Estimates for ideal, clean interfaces

hexagonal NbN(10-12)/PrOCl(001) interface / surrogate r2SCAN+rVV10 (remark: this method failed a lab check: work of separation) / separation work: 1 J/m^2
I4/mmm Rb2CaH4(001) on Fm-3m CaS(100) / surrogate r2SCAN+rVV10 / separation work: 0.2 J/m^2
Li3NbO4(110)/GaAs(110) interface / surrogate r2SCAN+rVV10 / separation work: 0.5 J/m^2
Al(111) bonded to Ti-terminated Ti3AlC2(0001) / surrogate r2SCAN+rVV10 (remark: this method has passed no lab check, and failed one on pairs that react) / ideal work of separation (W_sep): 3.7 J/m^2
SrTiO3(100)/MgGeP2(100) interface / surrogate r2SCAN+rVV10 / separation work: 0.9 J/m^2
Sn(100) bonded to tetragonal zirconia-type HfO2(001) / surrogate r2SCAN+rVV10 (remark: this method failed a lab check: a work of adhesion's change between two substrates) / ideal work of separation (W_sep): 0.5 J/m^2
CuAu(110)/Ni5Ge3(100) interface / surrogate r2SCAN+rVV10 / separation work: 2.8 J/m^2
Ibam V6Si5(110) on I-42d SiO2(101) / surrogate r2SCAN+rVV10 (remark: this method failed a lab check: work of separation) / separation work: 2.5 J/m^2
Be(0001)/V3Sb(100) interface / surrogate r2SCAN+rVV10 / separation work: 3 J/m^2
Nb3Sn(111)/Sc2C(0001) interface / surrogate r2SCAN+rVV10 / separation work: 2.6 J/m^2
Pca21 HfO2(100) on Fm-3m BaS(100) / surrogate r2SCAN+rVV10 / separation work: 0.8 J/m^2
LaPd3(111)/Na3As(10-10) interface / surrogate r2SCAN+rVV10 (remark: this method failed a lab check: work of separation) / separation work: 1 J/m^2